At the ML-r2SCAN level, crystalline Au3Nb on amorphous HfO2 (remark: a learned potential made the glass; this method failed a lab check) shows an effective work function of 4.44 eV.
According to ML-r2SCAN, RuTa on amorphous HfSiO4 (remark: a learned potential made the glass; this method failed a lab check) has an effective work function of 4.29 eV.
At the ML-r2SCAN level, W3Nb on amorphous ZrO2, interfacial oxygen 2 nm⁻² (remark: a learned potential made the glass; this method failed a lab check) shows an effective work function of 4.01 eV.
At the ML-r2SCAN level, Mo3Pt on amorphous ZrO2 (remark: a learned potential made the glass; this method failed a lab check) shows an effective work function of 4.17 eV.
At the ML-r2SCAN level, GaZr on amorphous SiO2 (remark: a learned potential made the glass; this method failed a lab check) shows an effective work function of 4.00 eV.
According to ML-r2SCAN, AgPb on amorphous ZrO2 (remark: a learned potential made the glass; this method failed a lab check) has an effective work function of 4.08 eV.
At the ML-r2SCAN level, largely disordered SrTi on amorphous HfO2, interfacial oxygen 7 nm⁻² (remark: a learned potential made the glass; this method failed a lab check) shows an effective work function of 3.29 eV.
At the ML-r2SCAN level, crystalline W3TiN4 on amorphous HfSiO4 (remark: a learned potential made the glass; this method failed a lab check) shows an effective work function of 5.05 eV.
According to ML-r2SCAN, crystalline TaWC2 on amorphous ZrO2, interfacial oxygen 7 nm⁻² (remark: a learned potential made the glass; this method failed a lab check) has an effective work function of 4.15 eV.
At the ML-r2SCAN level, IrRu on amorphous ZrO2 with 7 O/nm² between them (remark: a learned potential made the glass; this method failed a lab check) shows an effective work function of 5.64 eV.
At the ML-r2SCAN level, crystalline Ag3Cu on amorphous ZrO2 (remark: a learned potential made the glass; this method failed a lab check) shows an effective work function of 4.16 eV.
According to ML-r2SCAN, crystalline Lu3Mo on amorphous HfO2 (remark: a learned potential made the glass; this method failed a lab check) has an effective work function of 3.36 eV.
According to ML-r2SCAN, In3Sc on amorphous ZrO2 (remark: a learned potential made the glass; this method failed a lab check) has an effective work function of 3.71 eV.
At the ML-r2SCAN level, Ca3Ta on amorphous Al2O3 (remark: a learned potential made the glass; this method failed a lab check) shows an effective work function of 3.28 eV.
At the ML-r2SCAN level, AuNi on amorphous HfSiO4 (remark: a learned potential made the glass; this method failed a lab check) shows an effective work function of 4.88 eV.
According to ML-r2SCAN, largely disordered LuW on amorphous ZrO2, interfacial oxygen 2 nm⁻² (remark: a learned potential made the glass; this method failed a lab check) has an effective work function of 3.50 eV.